ML-r2SCAN predicts that the (001) facet of IrNb2Ta (space group Ama2) has a work function of 4.09 eV.
ML-r2SCAN+rVV10 predicts that R-3m NaHoS2(10-14) on P41212 Ti5Si4(001) (remark: this method failed a lab check) has a work of separation of 1.40 J/m².
ML-r2SCAN gives PtPrSi (space group I41md) a plasma frequency of 3.52 eV.
ML-r2SCAN predicts that Sc8FeAs3Se9 (space group P21212) has a shear modulus of 39.7 GPa.
ML-r2SCAN gives FeZr2Si2 (space group C2/m) (remark: without LO-TO splitting) a top optical phonon of 414 cm⁻¹.
ML-r2SCAN+rVV10 predicts that Fddd TiSi2(001) on Fd-3m LaPt2(100) (remark: this method failed a lab check) has a work of separation of 3.06 J/m².
ML-r2SCAN predicts that Ta2CSe (space group I41/a) has a bulk modulus of 137 GPa.
ML-r2SCAN+rVV10 predicts that Na6OSe2 (space group P-3m1) has a mean electron mass of 0.257 electron masses.